Machine-learning estimates (not calculations):

Compound & Space group & System & Functional & Anharmonic phonon linewidth as a percentage of phonon frequency (weighted by heat capacity) \\
\hline
Ni(OH)F & P212121 & at 300 K & ML-r²SCAN & 2.33 \\
K$_{3}$LuMnCuCl$_{10}$ & P2$_{1}$2$_{1}$2$_{1}$ & temp. 300 K & ML-r²SCAN+rVV10 & 7.23 \\
CaIn$_{2}$TiO$_{6}$ & R3 & temp. 300 K & ML-r²SCAN+U & 2.40 \\
TaMnVCoSi2O10 & P1 & at 300 K & ML-r²SCAN+U & 2.55 \\
MnAl$_{2}$TiO$_{6}$ & R3 & temp. 300 K & ML-r²SCAN+U & 1.70 \\
La$_{2}$HoScS$_{6}$ & P2$_{1}$/c & temp. 300 K & ML-r²SCAN & 2.69 \\
Na$_{3}$VCl$_{4}$ & Cmcm & temp. 300 K & ML-r²SCAN & 5.50 \\
ZnS2F6 & Pmc21 & at 300 K & ML-r²SCAN+U & 6.64 \\
SrBiCuS$_{3}$ & P2$_{1}$/m & temp. 300 K & ML-r²SCAN & 6.67 \\
ordered Cs$_{0.5}$Li$_{0.5}$MnCl$_{3}$ & P1 & temp. 300 K & ML-r²SCAN+rVV10 & 6.88 \\
PtGe2S6 & P1 & at 300 K & ML-r²SCAN+rVV10 & 0.64 \\
MoB2O6 & I213 & at 300 K & ML-r²SCAN & 4.81 \\
CdMnCr$_{4}$Te$_{8}$ & F$\bar{4}$3m & temp. 300 K & ML-r²SCAN & 0.76 \\
Li$_{3}$Mg$_{2}$PaSe$_{6}$ & I4/mmm & temp. 300 K & ML-r²SCAN & 6.23 \\
AlS & P6$_{3}$/mmc & temp. 300 K & ML-r²SCAN+rVV10 & 0.64 \\
YBiS$_{3}$ & R3m & temp. 300 K & ML-r²SCAN+rVV10 & 2.48 \\
AgCaCl4 & P21/c & at 300 K & ML-r²SCAN+rVV10 & 5.35 \\
Rb2NaRhF6 & No. 1 & at 300 K & ML-r²SCAN+rVV10 & 5.95 \\
ordered Mg$_{0.5}$Hg$_{0.5}$S & Cm & temp. 300 K & ML-r²SCAN & 4.24 \\
Ac2ZrSN2O & P-1 & at 300 K & ML-r²SCAN & 2.40 \\
AgSc$_{3}$P$_{2}$Te$_{2}$ & P$\bar{4}$m2 & temp. 300 K & ML-r²SCAN+rVV10 & 2.97 \\
VO(AsO$_{4}$) & Pna2$_{1}$ & temp. 300 K & ML-r²SCAN & 2.23 \\
CsLaCdSe3 & Cmcm & at 300 K & ML-r²SCAN+rVV10 & 2.30 \\
CaI$_{2}$ & Pnma & temp. 300 K & ML-r²SCAN+rVV10 & 2.36 \\